Machine-learning estimates, not calculations

## C2/c Pd5B2(201) on Pm-3m Ni3Ge(111)
ML-predicted r2SCAN+rVV10 results
work of separation: 3.48 J/m²

## B2 PrHg (111) on top of tetragonal Sr₂ZnN₂ (001)
ML-predicted r2SCAN+rVV10 results
remark: this method failed a lab check: work of separation
work of separation: 1.36 J/m²

## cubic VFeSb (110) on top of trigonal La₂O₂S (01-11)
ML-predicted r2SCAN+rVV10 results
work of separation: 1.13 J/m²

## cubic LaPb₃ (100) on top of α-GaF₃ (10-14)
ML-predicted r2SCAN+rVV10 results
remark: this method failed a lab check: work of separation
work of separation: 1.59 J/m²

## CuAu-I-type MnPt (001) on top of orthorhombic BaPd (111)
ML-predicted r2SCAN+rVV10 results
work of separation: 2.26 J/m²

## hexagonal YSi₂ (11-20) on top of trigonal TiSe₂ (0001)
ML-predicted r2SCAN+rVV10 results
work of separation: 0.67 J/m²

## hexagonal Nb₃S₄ (10-10) on top of ζ-Fe2N-type W₂C (010)
ML-predicted r2SCAN+rVV10 results
work of separation: 2.61 J/m²

## tetragonal MoSi₂ (001) on top of hexagonal Nb₂AlC (0001)
ML-predicted r2SCAN+rVV10 results
work of separation: 4.91 J/m²

## B35 CoSn (10-10) on top of loellingite FeAs₂ (010)
ML-predicted r2SCAN+rVV10 results
remark: this method failed a lab check: work of separation
work of separation: 2.62 J/m²

## Sc(0001) on KMgF3(110) (cubic perovskite structure)
ML-predicted r2SCAN+rVV10 results
remark: this method failed a lab check: a work of adhesion's change between two substrates
work of separation: 1.14 J/m²

## TiAl-ended antiperovskite-structured Ti₃AlC (111) with a Cu (001) overlayer
ML-predicted r2SCAN+rVV10 results
remark: this method has passed no lab check, and failed one on pairs that react
work of separation: 3.79 J/m²

## R-3m RbLuS2(10-11) on I4/mmm BaO2(001)
ML-predicted r2SCAN+rVV10 results
work of separation: 0.34 J/m²

## CsCl-type VTc (100) on top of NaCl-type HoS (100)
ML-predicted r2SCAN+rVV10 results
work of separation: 2.6 J/m²

## P6/mmm YCu5(10-10) on P42/mmc PtS(110)
ML-predicted r2SCAN+rVV10 results
remark: this method failed a lab check: work of separation
work of separation: 3.36 J/m²

## P-6m2 TaN(10-11) on Fm-3m Rh2P(100)
ML-predicted r2SCAN+rVV10 results
work of separation: 5.29 J/m²

## P-3m1 TiSe2(0001) on P-3m1 MgCl2(0001)
ML-predicted r2SCAN+rVV10 results
remark: this method failed a lab check: work of separation
work of separation: 0.23 J/m²